Calculated results with some random noise added

| Compound | Space group | Case | Theory | Remark | Result |
|---|---|---|---|---|---|
| α-quartz SiO2 | P3221 | Al replacing Si adjacent to the H interstitial | approximate HSE06 | Al_Si–H_i(-2) is lower with its parts further apart | binding energy Eb (Fermi level at the conduction band minimum, positive if bound) -1.2 eV |
| zinc-blende InP | F-43m | P on In's site next to a vacancy of In | approximate HSE06 | P_In–v_In(+1) can rearrange into a lower defect; P_In–v_In can rearrange into a lower defect; v_In can rearrange into a lower defect | binding energy Eb ((P_In-V_In)^+1 formed from P_In^+2 + V_In^-1, positive if bound) 0.6 eV |
| monoclinic ZrO2 | - | Mg replacing Zr adjacent to the F interstitial | approximate HSE06 | Mg_Zr–F_i(-1) can rearrange into a lower defect; Mg_Zr–F_i can rearrange into a lower defect | (-1/-3) transition level above the valence band 2.38 eV |
| tetragonal HfSiO4 | I41/amd | N replacing O adjacent to a Si antisite on the Hf site | approximate HSE06 | N_O–Si_Hf(+4) may not be converged | (+4/+3) transition level above the valence band 1.02 eV |
| cubic Y2O3 | - | F replacing O adjacent to the H interstitial | approximate HSE06 | - | (-1/-2) double acceptor level above the valence band 5.3 eV |
| monoclinic HfZrO4 | Pc | Ga replacing Hf adjacent to Ga replacing Hf, modeled as an ordered alloy | approximate HSE06 | the host may rearrange around Ga_Hf–Ga_Hf(+1); a lower state of Ga_Hf–Ga_Hf(+1) may be missing; the host may rearrange around Ga_Hf–Ga_Hf(0) | (+1/0) donor level above the valence band 0.83 eV |
| TiC | Fm-3m | Ge migration by the vacancy mechanism, rock-salt, on Ti's site, paired with a vacancy of Ti | approximate r²SCAN | The search reached its limit of time before it had tried every likely hop, so a lower path is likelier than usual; The C atoms round a vacancy of Ti can bond to each other in many ways, of which a search meets only some | energy barrier for three-dimensional migration 4.38 eV |
| alpha-Al2O3 | - | C replacing O adjacent to Ti replacing Al | approximate HSE06 | - | binding energy Eb (Fermi level in the middle of the gap, positive if bound) 1.85 eV |
| diamond (C) | - | substitutional Al dopant adjacent to a substitutional N dopant | approximate HSE06 | - | (+1/0) donor level above the valence band -0.02 eV |
| SiC | P63mc | Ni migration by the interstitial mechanism, 4H, charge 0 | approximate r²SCAN | - | migration energy barrier Em parallel to the (0 0 1) plane 1.76 eV |
| baddeleyite-type HfO2 | - | Sc replacing Hf adjacent to Zr replacing Hf | approximate HSE06 | the host may rearrange around Sc_Hf(+1) | binding energy Eb (Fermi level at the host's own trapped hole's level, positive if bound) -0.32 eV |
| monoclinic InGaZnO4 | P2/m | N replacing O adjacent to N replacing O, modeled as an ordered alloy | approximate HSE06 | - | binding energy Eb ((N_O-N_O)^+1 formed from N_O^0 + N_O^+1, positive if bound) 1.57 eV |
| wurtzite GaN | P63mc | Ca replacing Ga adjacent to Ca replacing Ga | approximate HSE06 | - | (-1/-2) double acceptor level below the conduction band 1.8 eV |
| monoclinic Ga2O3 | - | In replacing Ga adjacent to a vacancy on the O sublattice | approximate HSE06 | - | binding energy Eb ((In_Ga-V_O)^+2 formed from In_Ga^0 + V_O^+2, positive if bound) 0.14 eV |
| h-BN | P63/mmc | Be replacing B adjacent to the H interstitial | approximate HSE06 | - | binding energy Eb ((Be_B-H_i)^-2 formed from Be_B^-1 + H_i^-1, positive if bound) -0.78 eV |
| zinc-blende SiGe | - | C replacing Si adjacent to a vacancy on the Si sublattice, modeled as an ordered alloy | approximate HSE06 | C_Si–v_Si can rearrange into a lower defect; C_Si(0) can rearrange into a lower defect | binding energy Eb ((C_Si-V_Si)^+1 formed from C_Si^0 + V_Si^+1, positive if bound) 0.56 eV |